Estimated by a model fitted to DFT

* Hf0.5Zr0.5O2 in hafnia's polar orthorhombic form, with Hf and Zr in alternate (001) planes, zinc replacing a zirconium atom next to a beryllium atom at an interstitial site: ML-estimated HSE06 binding energy (positive if they attract) (Zn_Zr(-2) + Be_i(-2) → Zn_Zr–Be_i(-4)) 0.5 eV
* 4H-SiC, Si at a C site next to Zn replacing a C atom: ML-HSE06 (remark: shallow levels aren't counted) -1/-2 level, VBM-referenced 2.15 eV
* fluorite CaF2, W-on-Ca substitution as a nearest neighbour of the Na_Ca substitutional defect: estimated HSE06 (remark: shallow levels aren't counted) transition level for 0/-1 relative to the VBM 7.1 eV
* β-Ga2O3, V_O defect and P on the O sublattice on neighbouring sites: ML-estimated HSE06 (remark: shallow levels aren't counted) transition level above valence band (+3/+1) 1.8 eV